Machine-learning estimates, not calculations

| Compound | Theory | Remark | Work of separation [J/m²] |
|---|---|---|---|
| Fm-3m Cu(100) on Pnma GeS(100) | ML-r2SCAN+rVV10 | this method failed a lab check: work of separation | 1.3 |
| Fm-3m Al(111) on R-3 CaSnF6(11-20) | ML-r2SCAN+rVV10 | this method failed a lab check: work of separation | 1.6 |
| PbF2(111) [Fm-3m] covered by Co2Si(100) [Pnma] | ML-r2SCAN+rVV10 | this method failed a lab check: work of separation | 1.1 |
| AlP(111)A [F-43m] covered by Ca(111) [Fm-3m] | ML-r2SCAN+rVV10 | this method failed a lab check: work of separation | 1.9 |
| P6/mmm SrAg5(0001) on P63/mmc BaAgSb(0001) | ML-r2SCAN+rVV10 | this method failed a lab check: work of separation | 0.7 |
| C2/m CuAl(001) on Im-3m Na(111) | ML-r2SCAN+rVV10 | - | 1.4 |